ML-r2SCAN meta-GGA gives Mg2VBiO6 (R3) a vibrational contribution to the free energy at 1000 K of -213 meV/atom. ML-r2SCAN meta-GGA gives Zr₄AuP₅ (No. 10) a magnetic moment of 0.000 μB/atom. ML-r2SCAN+U gives Mn₂O₃Br (No. 62) a magnetic transition temperature (MFA) of 194 K. ML-r2SCAN meta-GGA predicts that SrCa₂YRu (No. 123) has a d ln M/d ln V of 0.39.